Estimated by a model fitted to DFT

| Compound | Symmetry | Case | Theory | Result |
|---|---|---|---|---|
| diamond cubic Si | Fd-3m | interstitial Fe next to interstitial Na | ML-HSE06 | binding energy (positive if they attract) (Fe_i(0) + Na_i(+1) → Fe_i–Na_i(+1)) 0.15 eV |
| alpha-gallium nitride | - | complex of Sb substituting for Ga and Hf substituting for Ga | surrogate HSE06 | binding energy (positive if they attract) (Fermi level at the valence band's top) -0.85 eV |
| 2H-WS2 | P63/mmc | C on W's site next to Zr on W's site | ML-HSE06 | binding energy (positive if they attract) (between neutral defects) 0.74 eV |
| bixbyite indium oxide | Ia-3, #206 | complex of Sr substituting for In and C substituting for In | surrogate HSE06 | binding energy (positive if they attract) (C_In(+1) + Sr_In(-1) → C_In–Sr_In(0)) 1.12 eV |
| HfO2 | Pca21 | S on O's site next to Ta on Hf's site | surrogate HSE06 | binding energy (positive if they attract) (S_O(0) + Ta_Hf(-1) → S_O–Ta_Hf(-1)) 0.77 eV |
| α-alumina | R-3c, #167 | complex of Na at an interstitial site and S substituting for O | estimated HSE06 | binding energy (positive if they attract) (Fermi level at the conduction band's bottom) 0.66 eV |
| wurtzite ZnO | P63mc | La on Zn's site next to La on Zn's site | surrogate HSE06 | binding energy (positive if they attract) (La_Zn(+1) + La_Zn(+1) + e⁻ → La_Zn–La_Zn(+1)) -0.34 eV |
| Cu2O | Pn-3m | Na on Cu's site next to interstitial Be | ML-HSE06 | binding energy (positive if they attract) (Na_Cu(0) + Be_i(+1) → Na_Cu–Be_i(+1)) 0.11 eV |